Machine-learning estimates, not calculations

compound; space group; system; method; result
wurtzite GaN; -; substitutional Nb on the Ga site paired with Sr at a site normally held by Ga at nearest-neighbour distance; surrogate HSE06; binding energy (positive if they attract) (Nb_Ga(+2) + Sr_Ga(-1) → Nb_Ga–Sr_Ga(+1)) 1.23 eV
α-quartz SiO2; -; Cu atom at an interstitial site beside substitutional F on the O sublattice; estimated HSE06; binding energy for F_O(+1) + Cu_i(+2) → F_O–Cu_i(+3) -1.83 eV
4H-SiC; -; one P atom in place of a host Si atom paired with the Zn_C substitutional defect at nearest-neighbour distance; ML-HSE06; fixed-charge binding energy for P_Si(+1) + Zn_C(-1) → P_Si–Zn_C(0) 1.5 eV
wurtzite AlN; -; Mn-on-Al substitution in the first coordination shell of the Hf_Al substitutional defect; ML-predicted HSE06; binding energy associated with Hf_Al(+1) + Mn_Al(+1) → Hf_Al–Mn_Al(+2) -0.36 eV
monoclinic HfO2; P21/c; Mo on Hf's site next to interstitial F; ML-predicted HSE06; binding energy (positive if they attract) (Mo_Hf(+1) + F_i(-1) → Mo_Hf–F_i(0)) 0.37 eV
monoclinic ZrO2; -; Ba_Zr-Ca_Zr complex; ML-predicted HSE06; binding energy for Ba_Zr(0) + Ca_Zr(0) → Ba_Zr–Ca_Zr(0) 1.46 eV
corundum (Al2O3); -; interstitial F atom next to the Na-on-Al substitution; ML-HSE06; binding energy with the Fermi level at mid-gap -0.21 eV
β-Ga2O3; -; nearest-neighbor pair of an extra, interstitial nickel atom and sulfur substituting for oxygen; ML-HSE06; binding energy evaluated at the conduction band's bottom 0.22 eV